Approximate values from a learned model for real and hypothetical materials (not first-principles results).

Q: What does ML-r2SCAN meta-GGA give for Cs2SnAs2 [Ibam, #72] (remark: without LO-TO splitting)?
A: The ω_max(Γ) is 228 1/cm.

Task: estimate the ML-r2SCAN meta-GGA result for Te3SeO8 [P-1] (remark: without LO-TO splitting).
Answer: ω_max(Γ) 826 1/cm

Task: estimate the ML-r²SCAN+rVV10 result for CsAgUS3 [P212121, #19] (remark: without LO-TO splitting).
Answer: ω_max(Γ) 318 1/cm

Q: What does ML-r²SCAN+rVV10 give for Ba2TiSiP4 [C2, #5] (remark: without LO-TO splitting)?
A: The ω_max(Γ) is 498 1/cm.

Q: What does ML-r²SCAN+U give for CoFeF6 [P-1] (remark: without LO-TO splitting)?
A: The ω_max(Γ) is 617 1/cm.

Task: estimate the ML-r²SCAN+U result for CsCr(SO4)2 [C2/m, #12] (remark: without LO-TO splitting).
Answer: ω_max(Γ) 1301 1/cm

Q: What does ML-r2SCAN meta-GGA give for FeMgS2 [Pna21, #33] (remark: without LO-TO splitting)?
A: The ω_max(Γ) is 352 1/cm.

Q: What does ML-r2SCAN meta-GGA give for PN2H [P2/c] (remark: without LO-TO splitting)?
A: The ω_max(Γ) is 3518 1/cm.

Task: estimate the ML-r2SCAN meta-GGA result for Ba2SrO3 [P-3m1] (remark: without LO-TO splitting).
Answer: ω_max(Γ) 403 1/cm

Q: What does ML-r2SCAN meta-GGA give for CaNd6Ti5Se2S18 [P-1] (remark: without LO-TO splitting)?
A: The ω_max(Γ) is 398 1/cm.

Q: What does ML-r2SCAN meta-GGA give for Ba3Si4 [Immm, #71] (remark: without LO-TO splitting)?
A: The ω_max(Γ) is 391 1/cm.

Q: What does ML-r²SCAN+U give for BiTiSbO6 [P-3, #147] (remark: without LO-TO splitting)?
A: The ω_max(Γ) is 706 1/cm.

Q: What does ML-r²SCANh give for Mg2As2O7 [Cmcm, #63] (remark: without LO-TO splitting)?
A: The ω_max(Γ) is 947 1/cm.

Task: estimate the ML-r2SCAN meta-GGA result for CaMg5Nb2O2N6 [Pm, #6] (remark: without LO-TO splitting).
Answer: ω_max(Γ) 779 1/cm

Q: What does ML-r2SCAN meta-GGA give for Sr2Ga2Se5 [Pna21, #33] (remark: without LO-TO splitting)?
A: The ω_max(Γ) is 287 1/cm.

Q: What does ML-r²SCAN+rVV10 give for Ga3B3Se8 [P4122] (remark: without LO-TO splitting)?
A: The ω_max(Γ) is 717 1/cm.

Q: What does ML-r²SCAN+rVV10 give for Ga7SbSe20 [Cm, #8] (remark: without LO-TO splitting)?
A: The ω_max(Γ) is 311 1/cm.

Task: estimate the ML-r²SCAN+rVV10 result for As2O5 [C2/c, #15] (remark: without LO-TO splitting).
Answer: ω_max(Γ) 951 1/cm

Task: estimate the ML-r2SCAN meta-GGA result for Gd2Cu(SO4)2(OH)4 [P21/c, #14] (remark: without LO-TO splitting).
Answer: ω_max(Γ) 3730 1/cm

Q: What does ML-r2SCAN meta-GGA give for Ti6P2N [C2/m, #12] (remark: without LO-TO splitting)?
A: The ω_max(Γ) is 569 1/cm.

Q: What does ML-r2SCAN meta-GGA give for NaCuHf2F11 [P-1, #2] (remark: without LO-TO splitting)?
A: The ω_max(Γ) is 648 1/cm.

Task: estimate the ML-r²SCAN+rVV10 result for Na3ScIr2Te6 [C2/m, #12] (remark: without LO-TO splitting).
Answer: ω_max(Γ) 218 1/cm

Q: What does ML-r²SCAN+U give for CdNb2O6 [C2/c, #15] (remark: without LO-TO splitting)?
A: The ω_max(Γ) is 872 1/cm.

Task: estimate the ML-r2SCAN meta-GGA result for Cd2As6O11 [P1, #1] (remark: without LO-TO splitting).
Answer: ω_max(Γ) 852 1/cm

Task: estimate the ML-r2SCAN meta-GGA result for Ti2Fe3Ge2Sb3 [P63/mcm, #193] (remark: without LO-TO splitting).
Answer: ω_max(Γ) 291 1/cm

Q: What does ML-r2SCAN meta-GGA give for Dy2GeO5 [P1] (remark: without LO-TO splitting)?
A: The ω_max(Γ) is 831 1/cm.

Task: estimate the ML-r2SCAN meta-GGA result for Lu3AsO7 [C2/c, #15] (remark: without LO-TO splitting).
Answer: ω_max(Γ) 792 1/cm

Q: What does ML-r2SCAN meta-GGA give for CsCa(N3)3 [C2/c, #15] (remark: without LO-TO splitting)?
A: The ω_max(Γ) is 2227 1/cm.

Q: What does ML-r²SCAN+U give for SrBeGeO4 [P63, #173] (remark: without LO-TO splitting)?
A: The ω_max(Γ) is 937 1/cm.

Task: estimate the ML-r²SCAN+rVV10 result for Hf2BeGeTe [P-6m2, #187] (remark: without LO-TO splitting).
Answer: ω_max(Γ) 568 1/cm

Task: estimate the ML-r²SCAN+rVV10 result for BaAg2SiSe4 [I222] (remark: without LO-TO splitting).
Answer: ω_max(Γ) 410 1/cm

Q: What does ML-PBE0 give for Na2MgHf(PO4)2(SO4) [Cc, #9] (remark: without LO-TO splitting)?
A: The ω_max(Γ) is 1296 1/cm.